Properties predicted by machine learning for known or invented materials (not simulated directly).

ScSe on GaP(001) by ML-r²SCAN → areal energy density of the interface 0.12 J m-2
(001) TlHCO2 surface [Pnna] by an ML model of the study of adsorption in HSE06+D4 (starting from r²SCAN's structures) → E_ads(H) from HSE06+D4 1.15 eV
(103) V2Mo2C3 surface [I4/mmm] by ML-r²SCAN → work function 4.15 eV
(114) Sm2Ga9CoAu5 surface [I4/mmm] by ML-r²SCAN → specific surface energy 1.00 J m-2
orthorhombic NaAlF4(010) covered by hexagonal Ho(0001) by ML-r²SCAN+rVV10 with HSE06 band edges (remark: this method failed a lab check; 4f levels left out) → electron injection barrier 1.17 eV
(100) Co5Au2Ga2 surface [I4/mmm] by ML-RPBE → ΔE_N (RPBE) 0.24 eV
GaS monolayer on a Fe(110) electrode by ML-r²SCAN+rVV10 → rigid work of separation 1.14 J m-2
nickel containing dissolved calcium at 700 kelvin by ML-r²SCAN → grain boundary segregation free energy -1.60 eV
Zn(0001)/Ni2Si(100) interface by ML-r²SCAN+rVV10 (remark: this method failed a lab check) → work of separation (WoS) 2.35 J m-2
Ni2Rh3Pt [C2/m], (001) surface by ML-r²SCAN → specific surface energy 2.20 J m-2
KInO2 [R-3m], (10-14) surface, from the bulk band edges by ML-r²SCAN → ionization potential 4.72 eV
Cs2TiF6 [Fm-3m] by ML-r²SCAN → static εr 5.90
NaCu3(HAsO4)2(AsO4) [C2/c] by ML-r²SCAN+U → bulk modulus B0 71 GPa
glassy SiSbTeSe (atomic ratio Si:Sb:Te:Se = 25:9:19:47) by ML-r²SCAN+D3 (remark: a learned potential made the glass) → per-atom formation energy -0.25 eV/atom
NaI3O8 [P-4] by ML-r²SCAN → CBM effective mass 1.63 m₀
VN on 6H-SiC(0001) by ML-r²SCAN with HSE06 band edges (remark: this method failed a lab check) → electron injection barrier 1.56 eV